{"formula": "Ti3Au on AlP(110)", "xc": "ML-r²SCAN", "interfacial energy γ [J m-2]": 0.37}